Estimated by a model fitted to DFT

ML-estimated r²SCAN+rVV10 gives InTe(111) with a Ti(10-10) overlayer a work of interfacial separation of 2.91 J/m2.